# ML estimates for real and hypothetical materials

Task: estimate the ML-r²SCAN+rVV10 result for Pb(SeO4)2 [C2/m] (at 300 K).
Answer: isochoric volumetric heat capacity 2.06 MJ/(m³ K)